# Learned estimates of DFT results for materials that may not exist (not simulated directly)

ML-r2SCAN+rVV10 gives amorphous Si48B26Li20Al6 oxide (remark: a learned potential made the glass) a density of 2.20 g/cm³.
ML-r2SCAN+rVV10 with HSE06 band edges predicts that a tetragonal TiAl$_{3}$(101)/rhombohedral ZnSnF$_{6}$(01$\bar{1}$2) Schottky contact (remark: this method failed a lab check) has an electron barrier of 0.36 eV.
ML-r2SCAN+U gives the (010) surface of LiFe2O2(LaO3) (space group Pbam) an ionization potential of 5.17 eV.
ML-r2SCAN on a learned potential's paths gives migration of the magnesium vacancy in monoclinic MgIrGa$_{2}$ (space group P2$_{1}$/c, no. 14) (path: the easiest) a migration barrier of 2.05 eV.
ML-r2SCAN and r2SCAN+rVV10 gives GaRhSe3 (space group R3m) a static dielectric constant of 13.3.
ML-r2SCAN+rVV10 with HSE06 band edges predicts that a hexagonal ThNi$_{2}$(10$\bar{1}$0)/trigonal CdAs$_{2}$O$_{6}$(10$\bar{1}$2) Schottky contact (remark: this method failed a lab check) has an electron barrier of 0.01 eV.
ML-r2SCAN predicts that amorphous SiO2/HfO2 with an oxide layer of 75% Al and 25% Sm (remark: a learned potential made the glass; this method failed a lab check; the HfO2 is largely crystalline) has a threshold shift of -0.081 V.
ML-r2SCAN+rVV10 gives orthorhombic ZnAs(010) grown on monoclinic Zn$_{3}$Mo$_{2}$O$_{9}$(001) (remark: this method failed a lab check) a work of separation of 0.67 J/m².
ML-r2SCAN gives LaB6 on Si(001) an interface energy of 1.59 J/m².
ML-r2SCAN+rVV10 on a learned potential's paths predicts that Bi migration by the vacancy mechanism in Bi2OSe2 (space group P4/nmm) (charge: 3, path: the easiest) has a migration barrier of 0.77 eV.
ML-r2SCAN+rVV10 gives rhombohedral Cd$_{5}$La$_{3}$Ni$_{8}$ (space group R$\bar{3}$m, no. 166) a formation energy of -0.20 eV/atom.
ML-r2SCAN+rVV10 with HSE06 band edges predicts that an orthorhombic PbCl$_{2}$(001)/tetragonal CuInS$_{2}$(110) heterostructure has a valence offset (film less substrate) of -2.28 eV.
ML-r2SCAN gives amorphous Ga44Sn34In22 oxide (remark: a learned potential made the glass) a static dielectric constant of 13.8.
ML-r2SCAN predicts that CdZnTe$_{2}$(110) with a Nb$_{3}$Se$_{4}$ overlayer has an interface energy of 0.67 J/m².
ML-r2SCAN+rVV10 predicts that rhombohedral ordered Ca$_{2}$Te$_{1.5}$Se$_{0.5}$As (space group R$\bar{3}$m, no. 166) has a formation energy of -1.52 eV/atom.
ML-r2SCAN+rVV10 with HSE06 band edges gives I41/amd Mo2N(001) on R-3 La4Ti3O12(0001) (remark: this method failed a lab check) an electron barrier of 0.41 eV.
ML-r2SCAN with HSE06 band edges predicts that Cl on O's site in B6O (space group R-3m) (in the growth that favours it most) (remark: further charges may be stable) has a formation energy with Fermi level in mid gap of 2.40 eV.
ML-r2SCAN gives rhombohedral ScNbRh$_{2}$Bi$_{2}$ (space group R$\bar{3}$, no. 148) (remark: without LO-TO splitting) a highest zone-center phonon of 234 cm-1.
ML-r2SCAN gives monoclinic Ti$_{4}$P$_{3}$ (space group C2/m, no. 12) a plasma frequency of 2.54 eV.
ML-r2SCAN with HSE06 band edges predicts that nitrogen incorporated on the oxygen sublattice (N$_\text{O}$) in orthorhombic Sr$_{2}$BaPdO$_{5}$ (space group Cmc2$_{1}$, no. 36) (remark: further charges may be stable) has a transition level above valence band (0/-1) of 1.82 eV.
ML-r2SCAN predicts that amorphous germanium-silicon-tellurium-selenium (36 at.% Ge, 19 at.% Si, 27 at.% Te and 18 at.% Se) (remark: a learned potential made the glass) has a static dielectric constant of 17.2.
ML-r2SCAN predicts that Mn3Ga3Co2SbO14 (space group P321) (remark: without LO-TO splitting) has a highest zone-center phonon of 756 cm-1.
an ML model of the study of a defect (r2SCAN+rVV10, against HSE06's band edges) predicts that a hydrogen interstitial (H$_\text{i}$) in monoclinic AgZnInSe$_{3}$ (space group Cm, no. 8) (remark: further charges may be stable) has a defect's formation energy in mid-gap, under the growth that favours it of 1.35 eV.
ML-r2SCAN+D4 gives monoclinic ThGeS$_{3}$ (space group P2$_{1}$/m, no. 11) an estimated band gap of 1.34 eV.